Predictions of a model fitted to DFT:

When amorphous Zr47La22Ta14Cu17 is calculated with ML-r²SCAN (remark: a learned potential made the glass; the modulus is about 15% above a fully relaxed glass's), the E is 49.8 GPa.